# ML estimates for possibly hypothetical materials (not first-principles results)

According to ML-DFT-r2SCAN, a (1-10)-oriented TiNa₃CsO₄ surface [P-1] has a surface formation energy of 0.45 J/m^2.
According to ML-DFT-r2SCAN, a (51-1)-oriented CaLa₇V₇O₃₂S surface [Cm] has a surface formation energy of 0.64 J/m^2.
At the ML-DFT-r2SCAN level, the (110) surface of Mo4Al3 [I4/mmm] shows a surface formation energy of 2.13 J/m^2.
At the ML-r2SCAN+rVV10 level, a (11-23)-oriented CoSb₂O₆ surface [P-31m] shows a surface formation energy of 1.27 J/m^2.
According to ML-r2SCAN+rVV10, a (103)-oriented CdZnTe₂ surface [I-42d] has a surface formation energy of 0.50 J/m^2.
At the ML-DFT-r2SCAN level, a (10-1)-oriented Lu₃AcSe₆ surface [C2/m] shows a surface formation energy of 0.46 J/m^2.
At the ML-DFT-r2SCAN level, a (01-1)-oriented Ga₇AgP₈O₂₈ surface [P1] shows a surface formation energy of 0.63 J/m^2.
At the ML-DFT-r2SCAN level, a (001)-oriented In₂Sc₆CO surface [Pmm2] shows a surface formation energy of 1.38 J/m^2.